| Formula | Space group | Method | Result |
|---|---|---|---|
| Ba4N2ICl | R-3m | ML-r2SCAN+rVV10 shifted to the HSE06 gap | Δn (long-wavelength limit) 0.0109 |
| Ba3MnZrO7 | Cm | ML-r2SCAN+U | energy by which FM order is favored over the best competing order -7 meV per magnetic atom |
| Li3Y2PuSe6 | C2/m | ML-r2SCAN | energy offset of the next same-spin conduction band 0.02 eV |
| CaZrCl6 | C2/m | ML-r2SCAN+rVV10 shifted to the HSE06 gap | ideal solar cell efficiency η (thickness L = 0.5 μm, direct absorption) 0.0 % |
| cubic MgAg(100)/tetragonal CuInS2(110) | - | ML-r2SCAN+rVV10 | interface dipole potential step ΔV -1.06 eV |
| Ni2NbO5 | Cc | ML-r2SCAN | bulk modulus (K) 168 GPa |
| La6Sb3SSe2 | C2/m | ML-r2SCAN+rVV10 | atomic volume 31.1 Å³/atom |
| Fm-3m Rb2S(110) on Pm-3m BaSnO3(110), fit 4 | - | ML-r2SCAN+rVV10 with HSE06 band edges | ΔE_c (film relative to the substrate) 2.18 eV |
| K2Cr10SnIr2O15 | P1 | ML-r2SCAN+rVV10 | E 142 GPa |
| Ca6Ir16Si7 | I4/mmm | ML-r2SCAN | energy by which FM order is favored over the best competing order 0 meV per magnetic atom |
| Sc2Mg2Ag2HfIn | P-4m2 | ML-r2SCAN | E 91 GPa |
| Ti22RuN6O27 | Fmmm | ML-r2SCAN | magnitude of the spin polarization at the Fermi level 9.0 % |